Learned estimates of DFT results for known or invented materials (not first-principles results)

- Mg3ZnSb3Ir2 (F-43m, no. 216): ML-r2SCAN, quasi-harmonic to first order r²SCAN orientation-averaged coefficient of linear thermal expansion at 300 K 12.0 ppm/°C
- Sc8CN3 (R-3m, no. 166): ML-r2SCAN+rVV10, quasi-harmonic to first order r²SCAN orientation-averaged coefficient of linear thermal expansion at 300 K 7.3 ppm/°C